Machine-learning estimates for possibly hypothetical materials:

Task: estimate the ML-DFT (r2SCAN) result for an isolated Sn solute atom in Nb.
Answer: enthalpy of solution from the pure element -0.80 eV

Q: What does ML-r2SCAN+rVV10 give for an isolated Sc solute atom in Bi (space group R$\bar{3}$m)?
A: The enthalpy of solution from the pure element is -0.10 eV.

Task: estimate the ML-DFT (r2SCAN) result for an isolated Ga solute atom in Ta (space group Im$\bar{3}$m).
Answer: enthalpy of solution from the pure element -0.40 eV

Task: estimate the ML-DFT (r2SCAN) result for a dilute Ru solute in Pd (space group Fm-3m).
Answer: enthalpy of solution from the pure element 0.49 eV